{"compound": "cubic GeTe(100) grown on Ba2SnO4(001), lattice match 2", "method": "ML-r2SCAN+rVV10 with HSE06 band edges", "conduction band lineup (GeTe measured from Ba2SnO4) [eV]": -1.03}
{"compound": "Ba3SiO5(001) grown on Sb2S3(100)", "method": "ML-r2SCAN+rVV10 with HSE06 band edges", "conduction band lineup (Ba3SiO5 measured from Sb2S3) [eV]": 3.09}
{"compound": "GaAs(110) grown on AgAlSe2(101)", "method": "ML-r2SCAN+rVV10 with HSE06 band edges", "conduction band lineup (GaAs measured from AgAlSe2) [eV]": -0.12}
{"compound": "BaSnO3(100) grown on InP(111)A, lattice match 2", "method": "ML-r2SCAN+rVV10 with HSE06 band edges", "conduction band lineup (BaSnO3 measured from InP) [eV]": -0.74}
{"compound": "Li3P(0001) grown on RbTmO2(10-11), lattice match 2", "method": "ML-r2SCAN+rVV10 with HSE06 band edges", "remark": "4f levels left out", "conduction band lineup (Li3P measured from RbTmO2) [eV]": -0.82}
{"compound": "Fm-3m CaTe(100) on Pnma GaO2H(100)", "method": "ML-r2SCAN+rVV10 with HSE06 band edges", "conduction band lineup (CaTe measured from GaO2H) [eV]": 0.63}
{"compound": "rhombohedral GeTe(11-20) grown on InP(110), lattice match 2", "method": "ML-r2SCAN+rVV10 with HSE06 band edges", "conduction band lineup (GeTe measured from InP) [eV]": 0.27}
{"compound": "HgI2(001) grown on YNiSb(110), lattice match 2", "method": "ML-r2SCAN+rVV10 with HSE06 band edges", "conduction band lineup (HgI2 measured from YNiSb) [eV]": -0.11}
{"compound": "Pna21 ZnGeN2(100) on Fm-3m CaO(100)", "method": "ML-r2SCAN+rVV10 with HSE06 band edges", "conduction band lineup (ZnGeN2 measured from CaO) [eV]": -0.96}
{"compound": "Fm-3m CaS(100) on Pnma BaI2(001), fit 2", "method": "ML-r2SCAN+rVV10 with HSE06 band edges", "conduction band lineup (CaS measured from BaI2) [eV]": -0.19}
{"compound": "LiI(100) grown on BaTe(100)", "method": "ML-r2SCAN+rVV10 with HSE06 band edges", "conduction band lineup (LiI measured from BaTe) [eV]": 1.75}
{"compound": "cubic GeTe(110) grown on perovskite CaSnO3(001)", "method": "ML-r2SCAN+rVV10 with HSE06 band edges", "conduction band lineup (GeTe measured from CaSnO3) [eV]": -0.06}
{"compound": "Immm Li2PdO2(011) on P-4m2 InGaAs2(001) [zincblende (100)]", "method": "ML-r2SCAN+rVV10 with HSE06 band edges", "conduction band lineup (Li2PdO2 measured from InGaAs2) [eV]": 0.86}
{"compound": "SiS2(010) grown on HfSiO4(101)", "method": "ML-r2SCAN+rVV10 with HSE06 band edges", "conduction band lineup (SiS2 measured from HfSiO4) [eV]": -3.79}
{"compound": "F-43m GaAs(100) on F-43m InAs(110)", "method": "ML-r2SCAN+rVV10 with HSE06 band edges", "conduction band lineup (GaAs measured from InAs) [eV]": 1.07}
{"compound": "XeF2(101) grown on TiO2(101) [I4_1/amd]", "method": "ML-r2SCAN+rVV10 with HSE06 band edges", "conduction band lineup (XeF2 measured from TiO2) [eV]": -0.11}